A fitted model's guesses for known or invented materials (not simulated directly)

Calculations on B2SbP [P-4m2] with ML-r2SCAN yield an electronic permittivity by r2SCAN of 10. With ML-r2SCAN, we obtain for an AsIn₇Se₁₁Te(001) slab [Cm] an ionization energy of 5.7 eV. Calculations on an O₄SeSn(010) slab [P-1] with ML-r²SCAN+rVV10 yield a surface energy of 0.5 J/m². Calculations on orthorhombic Mo₂C(101) on top of cubic SrTiO₃(100) with ML-r²SCAN+rVV10 (remark: this method failed a lab check) yield a work of separation of 2.5 J/m². Calculations on LiO₃V [P2₁/c] with ML-r2SCAN yield an electronic permittivity by r2SCAN of 3.6. With ML-HSE06+SOC, we obtain for the junction between GaAsSb (Sb content 93.75%) and AlAsP (P content 6.25%) grown on ZnSe(001) (remark: this method failed a lab check) an electron barrier from the first layer into the second of -0.1 eV. With ML-r²SCAN+rVV10 with HSE06 band edges, we obtain for rhombohedral AlF₃(10-14) covered by cubic C(110) a valence offset (film less substrate) of 5.3 eV. Calculations on a-SiBPOx (Si:B:P = 66:29:5) with ML-r²SCAN+rVV10 (remark: a learned potential made the glass) yield a density of 2.1 g/cm³. With ML-r²SCAN+rVV10, we obtain for the Ta₂PtSe₆ bilayer (remark: this method failed a lab check) a work of separation of 0.34 J/m². Calculations on 1L ZrSe₂ in contact with Td-WTe₂ with ML-r²SCAN+rVV10 yield a unrelaxed work of separation of 0.3 J/m². With ML-r2SCAN, we obtain for La₂NSc₂Si₂ [P-3m1] a formation energy of -1.1 eV per atom. Calculations on P2/c MgWO4(010) on I-42d ZnSnP2(101) with ML-r²SCAN+rVV10 (remark: this method failed a lab check) yield a work of separation of 0.4 J/m².